{"compound": "amorphous SiO2-ZrO2-P2O5 (molar ratio 75.3:17.2:7.5)", "method": "ML-r2SCAN+rVV10", "remark": "a learned potential made the glass", "density [g/cc]": 2.65}
{"compound": "amorphous Ag21Te66Se13", "method": "ML-r2SCAN+rVV10", "remark": "a learned potential made the glass", "density [g/cc]": 6.46}
{"compound": "amorphous Si16S65Se19", "method": "ML-r2SCAN+rVV10", "remark": "a learned potential made the glass", "density [g/cc]": 2.39}
{"compound": "amorphous SiO2-Y2O3-TiO2-Al2O3 (molar ratio 53.1:13.6:23.5:9.9)", "method": "ML-r2SCAN+rVV10", "remark": "a learned potential made the glass", "density [g/cc]": 3.40}